Machine-learning estimates, not calculations

According to ML-predicted HSE06, magnesium at a zirconium site paired with an extra, interstitial chlorine atom in monoclinic ZrO2 (remark: shallow levels aren't counted) has a ε(-2/-3) − E_V of 4.08 eV.

According to ML-estimated HSE06, Au on C's site next to Ga on Si's site in 4H-SiC (remark: shallow levels aren't counted) has a -1/-2 level relative to the VBM of 2.18 eV.

At the estimated HSE06 level, an extra N atom between lattice sites directly beside one P atom in place of a host Si atom in alpha-quartz SiO2 (remark: shallow levels aren't counted) shows a +1/0 thermodynamic level (from VBM) of 2.09 eV.

At the ML-HSE06 level, the Na_Si-Te_Si complex in diamond cubic Si (Fd-3m) (remark: shallow levels aren't counted) shows a ε(0/-1) above the valence band maximum of 1.07 eV.

According to ML-HSE06, a hydrogen atom at an interstitial site beside tellurium in place of one sulfur atom in zinc-blende ZnS (F-43m) (remark: shallow levels aren't counted) has a transition level above valence band (+1/-1) of 2.22 eV.

At the ML-estimated HSE06 level, a complex of a Na interstitial and an O interstitial in hexagonal La2O3 (remark: shallow levels aren't counted) shows a +1/-1 thermodynamic level (from VBM) of 2 eV.

At the ML-HSE06 level, phosphorus at an oxygen site beside aluminum in place of one hafnium atom in polar orthorhombic HfO2 (remark: shallow levels aren't counted) shows a E(+6/+4) − E_VBM of 1.44 eV.

At the estimated HSE06 level, the Mo-on-Al substitution with interstitial Be as its nearest neighbour in wurtzite AlN (remark: shallow levels aren't counted) shows a transition level above valence band (+2/+1) of 3.1 eV.